crystal, theory, hole barrier from IrP3 into HgCdTe2 [eV]
"Im-3 IrP3(110) on P-4m2 HgCdTe2(112) [zincblende (110)], fit 2", ML-r2SCAN+rVV10 with HSE06 band edges, 1.0